Machine-learning estimates, not calculations

surrogate r2SCAN+rVV10 run on I-42d CuGaSe2 (110) on top of Cc Cu2SiSe3 (010) finished: separation work = 1.1 J m⁻²
surrogate r2SCAN+rVV10 run on Fd-3m LaPt2 (111) on top of Pmc2_1 AlInN2 (010) [wurtzite (10-10)] (remark: this method failed a lab check: work of separation) finished: separation work = 2.9 J m⁻²
surrogate r2SCAN+rVV10 run on P63/m Nb3Te4(10-10) on Im-3m Ir3Ge7(110) finished: separation work = 1.5 J m⁻²
surrogate r2SCAN+rVV10 run on film of Ce (111) on rock salt-type VN (001) (remark: this method has passed no lab check, and failed one on pairs that react) finished: ideal work of separation (W_sep) = 2.6 J m⁻²
surrogate r2SCAN+rVV10 run on I4/mmm SrGa4 (103) on top of P4_2/mnm TiO2 (101) (remark: this method failed a lab check: work of separation) finished: separation work = 1 J m⁻²
surrogate r2SCAN+rVV10 run on P21/c Ba3As14(010) on Fm-3m RbBr(100) finished: separation work = 0.2 J m⁻²
surrogate r2SCAN+rVV10 run on Pbcn W2C (010) on top of Fm-3m Li3Sb (111) (remark: this method failed a lab check: work of separation) finished: separation work = 2.1 J m⁻²
surrogate r2SCAN+rVV10 run on P4/mmm TiAl (101) on top of Pm-3m LaB6 (111) finished: separation work = 3.4 J m⁻²
surrogate r2SCAN+rVV10 run on F-43m AlAs (110) on top of I-4 ZnIn2Se4 (100) finished: separation work = 0.6 J m⁻²
surrogate r2SCAN+rVV10 run on Pm-3m Ni3Si (111) on top of Pm-3m LaPd3 (100) finished: separation work = 3.5 J m⁻²
surrogate r2SCAN+rVV10 run on Pnma LaRhO3(100) on R-3 CaSnO3(10-14) finished: separation work = 2.2 J m⁻²
surrogate r2SCAN+rVV10 run on P6/mmm SrAg5 (11-21) on top of R-3c IrF3 (01-12) (remark: this method failed a lab check: work of separation) finished: separation work = 2.3 J m⁻²
surrogate r2SCAN+rVV10 run on Cmcm LaRh (010) on top of P6_3mc ZnS (10-10) (remark: this method failed a lab check: work of separation) finished: separation work = 1.4 J m⁻²
surrogate r2SCAN+rVV10 run on P6_3/mmc Ti3SiC2 (0001) on top of P-31c Ti3O (0001) finished: separation work = 5.6 J m⁻²
surrogate r2SCAN+rVV10 run on I4/mmm NbGa3 (001) on top of Pm-3m SmRh (100) finished: separation work = 3.8 J m⁻²
surrogate r2SCAN+rVV10 run on Pm-3m RuAl(100) on Pmmn Cu3Al(021) finished: separation work = 4.2 J m⁻²